Learned estimates of DFT results:

compound	theory	remark	result
GaAs/GaAs0.3125P0.6875 on Si0.15625Ge0.84375(001)	ML-HSE06 + spin-orbit coupling	this method failed a lab check	valence band discontinuity ΔEv (positive if higher in GaAs) 0.19 eV
In0.5Ga0.5As0.6875Sb0.3125/In0.25Al0.75As0.5625Sb0.4375 heterojunction, (001) orientation, at the in-plane lattice constant of InAs	ML-HSE06 + spin-orbit coupling	this method failed a lab check	valence band discontinuity ΔEv (positive if higher in In0.5Ga0.5As0.6875Sb0.3125) 0.26 eV
In0.125Ga0.875As0.8125P0.1875/GaAs0.9375Sb0.0625 heterojunction, (001) orientation, at the in-plane lattice constant of GaAs	ML-HSE06 + spin-orbit coupling	this method failed a lab check	valence band discontinuity ΔEv (positive if higher in In0.125Ga0.875As0.8125P0.1875) -0.16 eV
In0.5625Ga0.4375As/Zn0.5Cd0.5S0.1875Se0.375Te0.4375 heterojunction, (001) orientation, at the in-plane lattice constant of InP	ML-HSE06 + spin-orbit coupling	this method failed a lab check	valence band discontinuity ΔEv (positive if higher in In0.5625Ga0.4375As) 0.33 eV
Si0.0625Ge0.9375/Ge0.9375Sn0.0625 on Ge(110)	ML-HSE06 + spin-orbit coupling	this method failed a lab check	valence band discontinuity ΔEv (positive if higher in Si0.0625Ge0.9375) -0.19 eV
In0.125Ga0.875Sb/In0.0625Al0.4375Ga0.5Sb heterojunction, (001) orientation, at the in-plane lattice constant of InP	ML-HSE06 + spin-orbit coupling	this method failed a lab check	valence band discontinuity ΔEv (positive if higher in In0.125Ga0.875Sb) 0.22 eV
InAs/In0.8125Al0.1875As heterojunction, (001) orientation, at the in-plane lattice constant of Al0.0625Ga0.9375Sb	ML-HSE06 + spin-orbit coupling	this method failed a lab check	valence band discontinuity ΔEv (positive if higher in InAs) 0.04 eV
Si0.53125Ge0.46875/Si0.96875Ge0.03125 heterojunction, (110) orientation, at the in-plane lattice constant of Si	ML-HSE06 + spin-orbit coupling	this method failed a lab check	valence band discontinuity ΔEv (positive if higher in Si0.53125Ge0.46875) 0.48 eV
Al0.125Ga0.875As0.375Sb0.625/In0.625Al0.375As0.25P0.75 heterojunction, (001) orientation, at the in-plane lattice constant of In0.875Al0.125As	ML-HSE06 + spin-orbit coupling	this method failed a lab check	valence band discontinuity ΔEv (positive if higher in Al0.125Ga0.875As0.375Sb0.625) 0.71 eV
In0.25Al0.125Ga0.625As/GaP0.125Sb0.875 heterojunction, (001) orientation, at the in-plane lattice constant of InP0.9375Sb0.0625	ML-HSE06 + spin-orbit coupling	this method failed a lab check	valence band discontinuity ΔEv (positive if higher in In0.25Al0.125Ga0.625As) -0.58 eV
In0.8125Ga0.1875As/In0.1875Al0.8125As on InP(001)	ML-HSE06 + spin-orbit coupling	this method failed a lab check	valence band discontinuity ΔEv (positive if higher in In0.8125Ga0.1875As) 0.42 eV
In0.5Al0.0625Ga0.4375As/In0.625Al0.375As0.5Sb0.5 on InP(001)	ML-HSE06 + spin-orbit coupling	this method failed a lab check	valence band discontinuity ΔEv (positive if higher in In0.5Al0.0625Ga0.4375As) -0.48 eV
Hg0.5Zn0.5Se/In0.8125Ga0.1875As0.6875P0.3125 heterojunction, (001) orientation, at the in-plane lattice constant of InP	ML-HSE06 + spin-orbit coupling	this method failed a lab check	valence band discontinuity ΔEv (positive if higher in Hg0.5Zn0.5Se) -0.35 eV
Al0.6875Ga0.3125As/AlAs0.9375P0.0625 on InP(001)	ML-HSE06 + spin-orbit coupling	this method failed a lab check	valence band discontinuity ΔEv (positive if higher in Al0.6875Ga0.3125As) 0.20 eV
Cd0.5625Mg0.4375Te/CdTe heterojunction, (110) orientation, at the in-plane lattice constant of AlAs	ML-HSE06 + spin-orbit coupling	this method failed a lab check	valence band discontinuity ΔEv (positive if higher in Cd0.5625Mg0.4375Te) -0.32 eV
In0.5Ga0.5As/Cd0.625Mg0.375S0.5Se0.5 on InP(110)	ML-HSE06 + spin-orbit coupling	this method failed a lab check	valence band discontinuity ΔEv (positive if higher in In0.5Ga0.5As) 1.42 eV